Machine-learning estimates, not calculations

Calculations on P42/mnm CoGa3(001) on Fm-3m NbN(100) with ML-estimated r2SCAN+rVV10 yield a work of separation of 2.16 J/m².